Machine-learning estimates, not calculations

Within ML-predicted r2SCAN, Cu substituting Al and migrating via a Al vacancy with charge -4 in Al2O3 (corundum) is found to have a kinetic barrier to long-range diffusion of 2.29 eV.
Substitutional Fe on the Ga site immediately neighbouring a single Na interstitial in wurtzite GaN was studied in ML-predicted HSE06, where its binding energy (positive if they attract) (Fe_Ga(0) + Na_i(+1) → Fe_Ga–Na_i(+1)) equals 0.07 eV.
The Mn_Ga-Si_As complex in zinc-blende GaAs (F-43m) was studied in estimated HSE06 (remark: shallow levels aren't counted), where its transition level above valence band (-1/-2) equals 0.96 eV.
Mg substituting Si and migrating via a Si vacancy [-1] in silicon was studied in estimated HSE06, where its migration barrier equals 2.09 eV.
Mg occupying one Ge site with Be substituting for Ge as its nearest neighbour in germanium was studied in estimated HSE06, where its reaction energy gain for Be_Ge(-2) + Mg_Ge(-2) + 2 h⁺ → Be_Ge–Mg_Ge(-2) equals -0.3 eV.
Within surrogate r2SCAN, P substituting Ta and migrating via a Ta vacancy in TaN (WC-type) is found to have a rate-limiting migration barrier of 3.7 eV.
Within ML-estimated HSE06, a complex of a single Mn atom replacing Al and a single Mn atom replacing Al at nearest-neighbour separation in wurtzite AlN (remark: shallow levels aren't counted) is found to have a thermodynamic 0/-1 level above the valence band of 2.37 eV.
The B_Hf-Cd_Hf pair in monoclinic HfO2 (P21/c) was studied in ML-predicted HSE06, where its charge-neutral pair binding energy equals 1.32 eV.